Ta alloyed with Bi (T = 600 K) / ML-r²SCAN / ΔG$_{seg}$ (bulk → GB) -0.74 eV
In in Al at 750 K / ML-r²SCAN / ΔG$_{seg}$ (bulk → GB) -0.50 eV